Crystal & Symmetry & Method & abs. cross section per particle volume (small sphere in water, 700–1350 nm) [μm²/μm³] \\
\hline
Ba$_{2}$CaIn$_{2}$Sb$_{4}$ & C2/m & ML-r2SCAN+rVV10 & 3.35 \\
Ag$_{5}$FeMnO$_{6}$ & P-31c & ML-r2SCAN & 5.35 \\
Ba5Zn3Sn2Bi4P6 & Pmm2 & ML-r2SCAN+rVV10 & 5.85 \\
Sn$_{4}$Mg$_{2}$Al & P-1 & ML-r2SCAN & 2.11 \\
Y$_{2}$Sc$_{14}$AsPb$_{8}$N$_{7}$ & P-4m2 & ML-r2SCAN & 6.56 \\
Cu$_{4}$PbTe$_{5}$ & I4/m & ML-r2SCAN+rVV10 & 6.46 \\
Ca$_{3}$Y$_{3}$Lu$_{4}$Sc$_{4}$ & I4/mmm & ML-r2SCAN & 6.17 \\
Ag$_{3}$Sr$_{12}$P & P4/mmm & ML-r2SCAN & 9.5 \\
CaNi$_{3}$MoPd & P-6m2 & ML-r2SCAN & 4.07 \\
Y2MgRh4Bi3 & P-4m2 & ML-r2SCAN & 6.46 \\
RuNi$_{4}$Pt$_{4}$ & I4/mmm & ML-r2SCAN & 2.60 \\
Ca10Hf10Zn2Sn3 & P4/mbm & ML-r2SCAN & 5.48 \\
Ti$_{5}$Nb$_{12}$Al$_{3}$P$_{2}$Pd$_{2}$ & Cmcm & ML-r2SCAN & 3.83 \\
Th$_{10}$Ti$_{3}$Al$_{4}$C$_{4}$ & I4/mcm & ML-r2SCAN & 4.21 \\
HLaY2W4 & Amm2 & ML-r2SCAN & 4.70 \\
Sc$_{8}$PdZn$_{2}$ & C2/m & ML-r2SCAN & 5.47 \\
La$_{4}$Pd$_{3}$Al & Pmm2 & ML-r2SCAN & 6.06 \\
Co4Cu12SiGeB2 & P4/mmm & ML-r2SCAN & 4.38 \\
SrB2Si2 & P4/nmm & ML-r2SCAN & 6.66 \\
MgAuB & F-43m & ML-r2SCAN & 3.58 \\
Y$_{3}$TlC & Pm-3m & ML-r2SCAN & 4.14 \\
HfCu$_{6}$Pd & Amm2 & ML-r2SCAN & 4.96 \\
YAu$_{2}$Ga & P6$_{3}$/mmc & ML-r2SCAN & 6.18 \\
Gd8Cu3AgGe12 & F-43m & ML-r2SCAN & 5.14 \\